crystal; functional; remark; electron barrier [eV]
Cu(111)/monolayer PdS2 junction; ML-r²SCAN+rVV10 with HSE06 band edges; this method failed a lab check; 0.58
monolayer WSi2N4 on TiS2; ML-r²SCAN+rVV10 with HSE06 band edges; this method failed a lab check; 2.38
Rh(111)/monolayer SnS junction; ML-r²SCAN+rVV10 with HSE06 band edges; this method failed a lab check; 0.78
Ti2CCl2/monolayer BiOCl junction; ML-r²SCAN+rVV10 with HSE06 band edges; this method failed a lab check; 0.04
monolayer α-In2Se3 (tetrahedral In down) on Re(0001); ML-r²SCAN+rVV10 with HSE06 band edges; this method failed a lab check; 0.14
Re(10-10)/monolayer SnS junction; ML-r²SCAN+rVV10 with HSE06 band edges; this method failed a lab check; 0.65
Ta(110)/monolayer ZrSe2 junction; ML-r²SCAN+rVV10 with HSE06 band edges; this method failed a lab check; 0.41
Cr(100)/monolayer MoSi2N4 junction; ML-r²SCAN+rVV10 with HSE06 band edges; this method failed a lab check; -0.03
monolayer WSSe (Se side down) on TiN(110); ML-r²SCAN+rVV10 with HSE06 band edges; this method failed a lab check; 0.47
Co(0001)/monolayer SnS2 junction; ML-r²SCAN+rVV10 with HSE06 band edges; this method failed a lab check; 0.40
Sb(0001)/monolayer Bi2Te3 junction; ML-r²SCAN+rVV10 with HSE06 band edges; this method failed a lab check; -0.66
Nb2CS2/monolayer WSi2N4 junction; ML-r²SCAN+rVV10 with HSE06 band edges; this method failed a lab check; 2.37
monolayer α-In2Se3 (octahedral In down) on TiN(110); ML-r²SCAN+rVV10 with HSE06 band edges; this method failed a lab check; -0.15
PdTe2/monolayer WSSe (S side down) junction; ML-r²SCAN+rVV10 with HSE06 band edges; this method failed a lab check; 0.77
monolayer antimonene on W(110); ML-r²SCAN+rVV10 with HSE06 band edges; this method failed a lab check; 0.88
NbN(100)/monolayer InSe junction; ML-r²SCAN+rVV10 with HSE06 band edges; this method failed a lab check; 0.27